Properties predicted by machine learning:

crystal  space group  theory  remark  predicted E_gap [eV]
CdSnI2Br2  C2/m  ML-HSE06 hybrid DFT  -  2.8
Li2CaSe2  P-3m1  ML-HSE06 hybrid DFT  -  3.7
Rb2BaBi2  R-3m  ML-HSE06+D3  -  0.3
CsDyMgSe3  Cmcm  ML-HSE06 hybrid DFT  4f levels left out  3.3
Cu2Ir4FeGe  P4/mmm  ML-HSE06 hybrid DFT  -  0.0
SnBeF6  R-3  ML-HSE06 hybrid DFT  -  7.6
Bi4SnHf6  P42/nmc  ML-HSE06 hybrid DFT  -  0.0
Sn2La5Se2  Cmce  ML-HSE06 hybrid DFT  -  0.0
Na7C8S3  Pmm2  ML-HSE06 hybrid DFT  -  0.0
Ti2O3(SO4)  P2/c  ML-HSE06 hybrid DFT  -  4.0
OsTi2Ba3O8  P-3m1  ML-HSE06 hybrid DFT  -  2.7
ordered Mg2Ta0.5Nb0.5TiNO5  P-1  ML-HSE06 hybrid DFT  -  3.3
AgBaNaSiO4  P-421m  ML-HSE06 hybrid DFT  -  3.3
K6Rb4Hf2Zr3Cl30  Pnma  ML-HSE06 hybrid DFT  -  4.8
TlNa3Rb3KI8  I-4m2  ML-HSE06 hybrid DFT  -  4.0
Mn2LaCa3Te2O12  P-3m1  ML-HSE06 hybrid DFT  -  2.6